Machine-learning estimates, not calculations

Crystal & System & Functional & Result \\
\hline
4H-SiC & complex of the H_i defect and a single Co interstitial at nearest-neighbour separation & ML-estimated HSE06 & binding energy (positive if they attract) (Fermi level at mid-gap) 0.84 eV \\
polar orthorhombic HfO2 & Li_i-O_i pair & ML-HSE06 & energy released by the reaction Li_i(+1) + O_i(0) → Li_i–O_i(+1) 0.17 eV \\